# Predictions of a model fitted to DFT for materials that may not exist

Q: What does ML-r2SCAN+rVV10 give for Br1 H2 O2 Sc1 in Pnma, orthorhombic?
A: The m$_{e}$* is 2.9 mₑ.

Q: What does ML-r2SCAN give for dialuminum triselenide (100) in Cmc2$_{1}$, orthorhombic (from the bulk band edges)?
A: The ionization potential (IP) is 6.41 eV.

Q: What does ML-r2SCAN+rVV10 give for the BaMg$_{2}$As$_{2}$(0001) (P$\bar{3}$m1)/ScAl$_{3}$(111) (Pm$\bar{3}$m) interface (remark: this method failed a lab check)?
A: The work of interfacial separation is 1.22 J m-2.

Q: What does ML-HSE06 give for K6Ti2S7 in P21/c?
A: The predicted band gap is 3.17 eV.